The point defect V$_{Ho}^{0}$ in HoFeN$_{2}$ in Amm2 (Ho-rich) was studied in ML-DFT-r2SCAN, where its defect formation energy equals 7.08 eV.
Within ML-r2SCAN+rVV10, a (331) slab of BaSrSi in F-43m is found to have a surface energy of 0.59 J/m2.
Within ML-DFT-HSE06, interstitial Hf in Al4HfO8 in C2/m (remark: further charges may be stable) is found to have a transition level above valence band (+1/0) of 5.54 eV.
The point defect V$_{Ba}$ in tribarium silicate (Ba$_{3}$SiO$_{5}$) in I4/mcm (in the growth that favours it most) was studied in ML-r2SCAN with HSE06 band edges (remark: further charges may be stable), where its formation energy with Fermi level in mid gap equals -0.86 eV.
Within ML-DFT-r2SCAN, largely disordered CaMo on amorphous ZrO2 with 7 O/nm² between them (remark: a learned potential made the glass; this method failed a lab check) is found to have an effective work function of 3.49 eV.
Re(0001) on a HfGeO$_{4}$(001) substrate was studied in ML-r2SCAN+rVV10 with HSE06 band edges, where its electron barrier equals 2.11 eV.
Within ML-r2SCAN+rVV10 on a learned potential's paths, migration of the Li vacancy in KLiTe in P4/nmm (ion charge: 1, path: the easiest) is found to have a migration barrier of 0.64 eV.
Ba$_{5}$Y$_{8}$Ca$_{4}$O$_{21}$ in I4/m was studied in ML-DFT-r2SCAN, where its mean electron mass equals 1.12 m_e.
Within ML-DFT-r2SCAN, Mg$_{4}$P$_{6}$N$_{12}$Te in P2$_{1}$/m is found to have a static permittivity of 8.2.
GaAlVF6 in P312 was studied in ML-r2SCAN+U, where its bulk modulus equals 40.3 GPa.
W$_{5}$RhIr$_{4}$ in P4/mmm was studied in ML-DFT-r2SCAN, where its estimated band gap equals 0.00 eV.
Within ML-DFT-r2SCAN, In$_{53}$S$_{47}$ glass (remark: a learned potential made the glass) is found to have a static dielectric constant of 21.6.
A (10-14) slab of Cs$_{2}$NaNi$_{3}$RhTe$_{6}$ in R-3m was studied in an ML model of the study of adsorption in HSE06+D4 (starting from r2SCAN's structures), where its adsorption energy of S by HSE06+D4 equals -0.41 eV.
Mg$_{4}$Ag$_{2}$Au$_{3}$ in R3m was studied in ML-DFT-r2SCAN, where its shear modulus equals 27.2 GPa.
Within ML-r2SCAN with HSE06's shift, amorphous Si88Zr12 oxynitride with 80% N (remark: a learned potential made the glass; this method failed a lab check) is found to have an estimated Tauc gap of 3.60 eV.
Tl5Y3Te12 in P-3m1 was studied in ML-DFT-r2SCAN, where its estimated band gap equals 0.00 eV.
Within ML-HSE06 + SOC, the interface of InAs$_{0.125}$P$_{0.875}$ with GaP$_{0.4375}$Sb$_{0.5625}$ on InP(001) (remark: this method failed a lab check) is found to have a hole barrier from the first layer into the second of -0.68 eV.
ordered BaTe$_{0.75}$Se$_{0.25}$ in Pmmm was studied in ML-r2SCAN+rVV10, where its hole mass equals 0.68 m_e.
As$_{26}$Si$_{15}$Te$_{59}$ glass was studied in an ML model of a learned potential, where its density equals 4.87 g/cm³.
Ta(110) on a SnO$_{2}$(110) substrate was studied in ML-r2SCAN+rVV10 with HSE06 band edges, where its electron barrier equals -0.49 eV.
Within ML-DFT-r2SCAN, a neutral C vacancy in TiNbC2 in Amm2 (C-rich) is found to have a defect formation energy of 0.35 eV.
SrCa$_{2}$CdF$_{8}$ in P4$_{2}$/m was studied in ML-r2SCAN+U, where its hole mass equals 8.3 m_e.
Na(110) on a MgO(001) substrate was studied in ML-r2SCAN+rVV10 (remark: this method failed a lab check), where its work of separation equals 0.29 J/m².
Within ML-r2SCAN+rVV10, In$_{0.51}$Zn$_{0.21}$Sn$_{0.21}$Si$_{0.07}$O$_{1.535}$ glass (remark: a learned potential made the glass) is found to have a density of 6.32 g/cm³.